Surrogate-model predictions

When KCl (110) with a TaB2 (10-11) overlayer is calculated with surrogate r²SCAN+rVV10 (remark: this method failed a lab check: work of separation), the work of separation (WoS) is 0.5 J/m^2.
When ZnGeP2 (100) with an YPt2 (100) overlayer is calculated with surrogate r²SCAN+rVV10 (remark: this method failed a lab check: work of separation), the work of separation (WoS) is 2.84 J/m^2.
We ran surrogate r²SCAN+rVV10 on CoAl (100) with a Ti2InN (10-10) overlayer and found that its work of separation (WoS) is 3.39 J/m^2.
When MgCl2 (0001) with a GeSb2Te4 (0001) overlayer is calculated with surrogate r²SCAN+rVV10, the work of separation (WoS) is 0.19 J/m^2.
We ran surrogate r²SCAN+rVV10 on HoRh (111) with a ScB2 (0001) overlayer and found that its work of separation (WoS) is 4.69 J/m^2.
When SiO2 (001) (I-42d) with a Ti3Ge (110) overlayer is calculated with surrogate r²SCAN+rVV10 (remark: this method failed a lab check: work of separation), the work of separation (WoS) is 2.72 J/m^2.
We ran surrogate r²SCAN+rVV10 on P-3m1 PtTe2(0001) on Fm-3m Co2MnSi(111) and found that its work of separation (WoS) is 2.59 J/m^2.
When a Sb (0001)/MoN (10−11) stack is calculated with surrogate r²SCAN+rVV10 (remark: this method has passed no lab check, and failed one on pairs that react), the interfacial cleavage energy is 1.58 J/m^2.
When a Ba (110)/Mg-terminated KMgF3 (001) stack is calculated with surrogate r²SCAN+rVV10 (remark: this method failed a lab check: a work of adhesion's change between two substrates), the interfacial cleavage energy is 0.53 J/m^2.
We ran surrogate r²SCAN+rVV10 on BaMgF4 (010) with a Pd (110) overlayer (remark: this method failed a lab check: work of separation) and found that its work of separation (WoS) is 0.54 J/m^2.
We ran surrogate r²SCAN+rVV10 on Co2MnSi (110) with a Ti2N (111) overlayer and found that its work of separation (WoS) is 3.93 J/m^2.
We ran surrogate r²SCAN+rVV10 on SrWO4 (112) with a V6Si5 (010) overlayer (remark: this method failed a lab check: work of separation) and found that its work of separation (WoS) is 1.34 J/m^2.
We ran surrogate r²SCAN+rVV10 on I4/m Ti5Se4(110) on Fm-3m Rb2SnCl6(100) (remark: this method failed a lab check: work of separation) and found that its work of separation (WoS) is 0.37 J/m^2.
When ScRh3 (100) with an IrO2 (110) overlayer is calculated with surrogate r²SCAN+rVV10, the work of separation (WoS) is 3.79 J/m^2.
When Bi(0001) on Zr-ended ZrB2(0001) (aluminium diboride structure) is calculated with surrogate r²SCAN+rVV10 (remark: this method has passed no lab check, and failed one on pairs that react), the interfacial cleavage energy is 1.74 J/m^2.
When I4/mmm Rb2HgO2(001) on Pnnm In4Se3(010) is calculated with surrogate r²SCAN+rVV10, the work of separation (WoS) is 0.34 J/m^2.
When CuAlSe2 (101) with a SnSe2 (0001) overlayer is calculated with surrogate r²SCAN+rVV10, the work of separation (WoS) is 0.19 J/m^2.
When an Ir (111)/Sn-terminated Ti2SnC (0001) stack is calculated with surrogate r²SCAN+rVV10 (remark: this method has passed no lab check, and failed one on pairs that react), the interfacial cleavage energy is 3.68 J/m^2.
We ran surrogate r²SCAN+rVV10 on Ge2Sb2Te5 (0001) with a TaN (10-11) (P-6m2) overlayer (remark: this method failed a lab check: work of separation) and found that its work of separation (WoS) is 2.18 J/m^2.
We ran surrogate r²SCAN+rVV10 on P-421m AgYTe2(101) on Cmcm BaPdS2(010) and found that its work of separation (WoS) is 0.39 J/m^2.
We ran surrogate r²SCAN+rVV10 on HfTe3 (001) with a HoMg (110) overlayer and found that its work of separation (WoS) is 1.71 J/m^2.
We ran surrogate r²SCAN+rVV10 on LaPb3 (111) with a Zr3Al3C5 (0001) overlayer and found that its work of separation (WoS) is 1.58 J/m^2.
We ran surrogate r²SCAN+rVV10 on MgCu2 (100) with an Ag (110) overlayer and found that its work of separation (WoS) is 2.25 J/m^2.
We ran surrogate r²SCAN+rVV10 on Fm-3m PaAs(100) on I4/mcm Fe2B(101) and found that its work of separation (WoS) is 3.42 J/m^2.
When Ti3Ge (110) with a VNi3 (101) overlayer is calculated with surrogate r²SCAN+rVV10, the work of separation (WoS) is 4.42 J/m^2.
We ran surrogate r²SCAN+rVV10 on a Ta (110)/MoSi2 (101) stack (remark: this method has passed no lab check, and failed one on pairs that react) and found that its interfacial cleavage energy is 4.37 J/m^2.
When Pa-3 PdSb2(111) on Im-3m Mo(100) is calculated with surrogate r²SCAN+rVV10, the work of separation (WoS) is 3.54 J/m^2.
When P6/mmm LaZn5(10-10) on P-3m1 TiTe2(0001) is calculated with surrogate r²SCAN+rVV10, the work of separation (WoS) is 1.41 J/m^2.
When PtGe (011) with a V (100) overlayer is calculated with surrogate r²SCAN+rVV10, the work of separation (WoS) is 3.39 J/m^2.
We ran surrogate r²SCAN+rVV10 on P4/nmm SrHCl(001) on P63/mmc WSe2(0001) and found that its work of separation (WoS) is 0.16 J/m^2.
When Sn (101) with a HfC (100) overlayer is calculated with surrogate r²SCAN+rVV10, the work of separation (WoS) is 1.54 J/m^2.
We ran surrogate r²SCAN+rVV10 on trigonal GeO2 (10-11) with an AlF3 (11-20) overlayer and found that its work of separation (WoS) is 1.28 J/m^2.